Predictions of a model fitted to DFT for real and hypothetical materials (not simulated directly)

When the F_S defect in titanium trisulfide (TiS3) (space group P2_1/m) (in the growth regime where the defect forms most readily) is calculated with ML-r2SCAN+rVV10 with HSE06 band edges (remark: further charges may be stable), the formation energy with Fermi level at valence band top (charge +1) is 0.32 eV.
When interstitial H in GaAs (space group F-43m) (in the growth that favours it most) is calculated with ML-r2SCAN with HSE06 band edges (remark: further charges may be stable), the formation energy with Fermi level at valence band top (charge +1) is 1.50 eV.
We ran ML-r2SCAN with HSE06 band edges on the H_i defect in CdCu2GeTe2S2 (space group C2) (in the growth regime where the defect forms most readily) (remark: further charges may be stable) and found that its formation energy with Fermi level at valence band top (charge +1) is 1.05 eV.
We ran ML-r2SCAN with HSE06 band edges on the Zr_Si defect in silicon carbide (SiC) (space group P3m1) (in the growth regime where the defect forms most readily) (remark: further charges may be stable) and found that its formation energy with Fermi level at valence band top (charge +1) is 2.73 eV.
We ran ML-r2SCAN with HSE06 band edges on the H_O defect in strontium stannate (SrSnO3) (space group Pnma) (in the growth regime where the defect forms most readily) (remark: further charges may be stable) and found that its formation energy with Fermi level at valence band top (charge +1) is -1.39 eV.
When the H_i defect in NbS4 (space group C2/c) (in the growth regime where the defect forms most readily) is calculated with ML-r2SCAN+rVV10 with HSE06 band edges (remark: further charges may be stable), the formation energy with Fermi level at valence band top (charge +1) is 1.20 eV.
When the Br_S defect in ordered Rb0.5Li0.5S2 (space group P2_12_12_1) (in the growth regime where the defect forms most readily) is calculated with ML-r2SCAN+rVV10 with HSE06 band edges (remark: further charges may be stable), the formation energy with Fermi level at valence band top (charge +1) is 0.48 eV.
When the H_S defect in Ga3Te2S (space group C2/m) (in the growth regime where the defect forms most readily) is calculated with ML-r2SCAN+rVV10 with HSE06 band edges (remark: further charges may be stable), the formation energy with Fermi level at valence band top (charge +1) is 1.38 eV.
We ran ML-r2SCAN with HSE06 band edges on N on Si's site in SrSi6N8 (space group Imm2) (in the growth that favours it most) (remark: further charges may be stable) and found that its formation energy with Fermi level at valence band top (charge +1) is 6.77 eV.
We ran ML-r2SCAN with HSE06 band edges on interstitial H in Al2TiO5 (space group Cmcm) (in the growth that favours it most) (remark: further charges may be stable) and found that its formation energy with Fermi level at valence band top (charge +1) is -2.07 eV.
When In on Zn's site in Zn2TeSe (space group P-4m2) (in the growth that favours it most) is calculated with ML-r2SCAN+rVV10 with HSE06 band edges (remark: further charges may be stable), the formation energy with Fermi level at valence band top (charge +1) is -0.74 eV.
We ran ML-r2SCAN with HSE06 band edges on the S_Sr defect in Mg2SrS3 (space group Cc) (in the growth regime where the defect forms most readily) (remark: further charges may be stable) and found that its formation energy with Fermi level at valence band top (charge +1) is 0.95 eV.
We ran ML-r2SCAN+rVV10 with HSE06 band edges on the N_S defect in barium trisulfide (BaS3) (space group P-42_1m) (in the growth regime where the defect forms most readily) (remark: further charges may be stable) and found that its formation energy with Fermi level at valence band top (charge +1) is 2.40 eV.
We ran ML-r2SCAN with HSE06 band edges on the H_i defect in Cu2SiSe3 (space group Cc) (in the growth regime where the defect forms most readily) (remark: further charges may be stable) and found that its formation energy with Fermi level at valence band top (charge +1) is 1.29 eV.
When the V_Mo defect in MoMgBa2O6 (space group Fm-3m) (in the growth regime where the defect forms most readily) is calculated with ML-r2SCAN with HSE06 band edges (remark: further charges may be stable), the formation energy with Fermi level at valence band top (charge +1) is 5.09 eV.
When the O_P defect in ordered Ga0.5Al0.5P (space group P-4m2) (in the growth regime where the defect forms most readily) is calculated with ML-r2SCAN with HSE06 band edges (remark: further charges may be stable), the formation energy with Fermi level at valence band top (charge +1) is 1.44 eV.
We ran ML-r2SCAN+rVV10 with HSE06 band edges on the N_Se defect in GeTeSe (space group Pnna) (in the growth regime where the defect forms most readily) (remark: further charges may be stable) and found that its formation energy with Fermi level at valence band top (charge +1) is 2.91 eV.
We ran ML-r2SCAN with HSE06 band edges on a vanadium substitutional on aluminum in Al2Ca3As4 (space group C2/c) (in the growth regime where the defect forms most readily) (remark: further charges may be stable) and found that its formation energy with Fermi level at valence band top (charge +1) is 0.43 eV.
When the F_Te defect in Al2CaTe4 (space group P4/nbm) (in the growth regime where the defect forms most readily) is calculated with ML-r2SCAN+rVV10 with HSE06 band edges (remark: further charges may be stable), the formation energy with Fermi level at valence band top (charge +1) is 0.43 eV.
When Zn on Mg's site in MgSn(BO3)2 (space group R-3) (in the growth that favours it most) is calculated with ML-r2SCAN with HSE06 band edges (remark: further charges may be stable), the formation energy with Fermi level at valence band top (charge +1) is -0.76 eV.
When interstitial H in CdAs (space group Pbca) (in the growth that favours it most) is calculated with ML-r2SCAN with HSE06 band edges (remark: further charges may be stable), the formation energy with Fermi level at valence band top (charge +1) is 1.09 eV.
We ran ML-r2SCAN with HSE06 band edges on a vanadium-on-ruthenium antisite in V2RuO7 (space group Pa-3) (in the growth regime where the defect forms most readily) (remark: further charges may be stable) and found that its formation energy with Fermi level at valence band top (charge +1) is -0.59 eV.
When In on Cd's site in CdZnSe2 (space group Cm) (in the growth that favours it most) is calculated with ML-r2SCAN+rVV10 with HSE06 band edges (remark: further charges may be stable), the formation energy with Fermi level at valence band top (charge +1) is -1.21 eV.
We ran ML-r2SCAN with HSE06 band edges on the Cl_O defect in CaAs2O6 (space group P-31m) (in the growth regime where the defect forms most readily) (remark: further charges may be stable) and found that its formation energy with Fermi level at valence band top (charge +1) is -0.84 eV.
We ran ML-r2SCAN with HSE06 band edges on Mg on Cu's site in Cu2ZnGeSe4 (space group I-42m) (in the growth that favours it most) (remark: further charges may be stable) and found that its formation energy with Fermi level at valence band top (charge +1) is 0.13 eV.
When the Y_Zn defect in Zn2HgMgS4 (space group I-42m) (in the growth regime where the defect forms most readily) is calculated with ML-r2SCAN with HSE06 band edges (remark: further charges may be stable), the formation energy with Fermi level at valence band top (charge +1) is -0.31 eV.
We ran ML-r2SCAN with HSE06 band edges on interstitial H in Ca4Ta2O9 (space group P21/c) (in the growth that favours it most) (remark: further charges may be stable) and found that its formation energy with Fermi level at valence band top (charge +1) is -2.27 eV.
We ran ML-r2SCAN+rVV10 with HSE06 band edges on the V_As defect in ScSr3As3 (space group Cmce) (in the growth regime where the defect forms most readily) (remark: further charges may be stable) and found that its formation energy with Fermi level at valence band top (charge +1) is 0.06 eV.
We ran ML-r2SCAN+rVV10 with HSE06 band edges on the Te_Sb defect in antimony sulfide (Sb2S3) (space group C2/m) (in the growth regime where the defect forms most readily) (remark: further charges may be stable) and found that its formation energy with Fermi level at valence band top (charge +1) is -0.28 eV.
When Si on Be's site in BeSiSb2 (space group I-42d) (in the growth that favours it most) is calculated with ML-r2SCAN with HSE06 band edges (remark: further charges may be stable), the formation energy with Fermi level at valence band top (charge +1) is 1.27 eV.
When the Dy_Sr defect in Sr3S2F2 (space group I2_13) (in the growth regime where the defect forms most readily) is calculated with ML-r2SCAN with HSE06 band edges (remark: further charges may be stable), the formation energy with Fermi level at valence band top (charge +1) is -2.80 eV.
We ran ML-r2SCAN+rVV10 with HSE06 band edges on the Mg_Ba defect in MgBa2Te3 (space group P-3m1) (in the growth regime where the defect forms most readily) (remark: further charges may be stable) and found that its formation energy with Fermi level at valence band top (charge +1) is 0.33 eV.